Q: What does ML-r²SCAN give for BeRuW (#146)?
A: The shear modulus is 125 GPa.

Task: estimate the ML-r²SCAN result for amorphous Ti50Si39Sr11 oxide (remark: a learned potential made the glass).
Answer: energy of formation (E_form) -3.02 eV atom⁻¹

Task: estimate the ML-r2SCAN with HSE06 band edges result for a Cu_{Al} center in AlMg₂NO₂ (#36) (remark: further charges may be stable).
Answer: (+1/0) thermodynamic transition level above the valence band edge 0.76 eV

Task: estimate the ML-HSE06 + spin-orbit coupling result for the interface of indium phosphide with Cd₀.₆₈₇₅Zn₀.₃₁₂₅S, (001) orientation, at the in-plane lattice constant of InP (remark: this method failed a lab check).
Answer: conduction band offset of Zn₀.₃₁₂₅Cd₀.₆₈₇₅S with respect to InP -0.01 eV

Task: estimate the ML-r2SCAN+rVV10 with HSE06 band edges result for CsCl-type NdCd(110)/tetragonal tin dioxide (100), fit 4 (remark: this method failed a lab check; 4f levels left out).
Answer: Schottky barrier height for electrons -0.63 eV

Task: estimate the ML-r²SCAN result for Al₆CaO₁₈Sr₆Zr (#148).
Answer: electronic part of the relative permittivity (εel) 3.06

Task: estimate the ML-r2SCAN+rVV10 result for an AlP₃Sc₄(101̄0) slab (#194).
Answer: WF 3.85 eV

Q: What does ML-r2SCAN+rVV10 with HSE06 band edges give for the iron(110)–β-NaFeO2-structured lithium gallate (100) interface?
A: The Schottky barrier height for electrons is 1.44 eV.

Task: estimate the ML model of a learned potential result for amorphous Al37Ge5Ga58.
Answer: density 4.16 g/cc

Q: What does ML-r²SCAN give for B₄Bi₅Sr₅ (#104)?
A: The estimated VBM–CBM gap is 0.00 eV.

Task: estimate the ML model of a dielectric-dependent hybrid + spin-orbit coupling result for the interface of calcium stannate with lanthanum lutetium oxide, (001) orientation, at the in-plane lattice constant of NaSbO₃ (remark: this method failed a lab check).
Answer: valence band offset of CaSnO₃ with respect to LaLuO₃ -1.44 eV

Task: estimate the ML-r2SCAN+rVV10 result for C₄H₂₀B₂₀Te₄ (#2).
Answer: E_f -0.02 eV atom⁻¹

Q: What does ML-r²SCAN give for Co₆Si₆Zr (#191)?
A: The incompressibility is 223 GPa.

Q: What does ML-r²SCAN give for Ca₈CeN₁₆Pu₆Si (#2) (temp. 300 K)?
A: The isotopically pure lattice thermal conductivity is 3.8 W/m·K.

Task: estimate the ML-r²SCAN result for AlRu₆Ti₅ (#71).
Answer: incompressibility 231 GPa

Task: estimate the ML-HSE result for a BaHgO₂(011̄2) slab (#166) (from the bulk band edges).
Answer: valence band maximum below the vacuum level 5.44 eV